ML-r²SCAN with HSE06 band edges predicts that ScAl3 on ZnO(10-10) (remark: this method failed a lab check) has an electron barrier of -0.37 eV.